compound & symmetry & system & functional & remark & result \\
\hline
Cu$_6$Hf$_8$Mo$_2$N$_9$S$_8$ & R$\bar{3}$m, No. 166 & - & ML-r²SCAN & - & formation energy -1.3 eV/atom \\
FrGaMnNiO$_6$ & P31m, No. 157 & - & ML-r²SCAN & - & shear modulus 30 GPa \\
FePO$_4$·H$_2$O & C2/c, No. 15 & 300 K & ML-r²SCAN+U & - & isotopically pure lattice thermal conductivity 5 W/(m K) \\
melt-quenched amorphous ZnInGaSnO$_x$ (Zn:In:Ga:Sn = 64:16:16:4) & - & - & ML-r²SCAN+rVV10 & a learned potential made the glass & formation energy -1.7 eV/atom \\
NaTaO$_3$/BaHf$_{0.5}$Ti$_{0.5}$O$_3$, pseudomorphic on SrTiO$_3$(001) & - & - & an ML model of a dielectric-dependent hybrid + SOC & this method failed a lab check & hole barrier from the first layer into the second -0.3 eV \\
Ba0.5Pb0.5Zr0.5Ti0.5O3/SrTiO3 on Ba0.5Pb0.5Hf0.25Sn0.75O3(001) & - & - & an ML model of a dielectric-dependent hybrid + SOC & this method failed a lab check & hole barrier from the first layer into the second 0.1 eV \\
P$_9$PbRhSb$_4$ & P$\bar{3}$m1, No. 164 & - & ML-rev-vdW-DF2 & - & formation energy -0.1 eV/atom \\
Ga$_3$S$_2$Se$_6$Si$_2$ & Pa$\bar{3}$, No. 205 & - & ML-r²SCAN & - & electron effective mass 0.7 m_e \\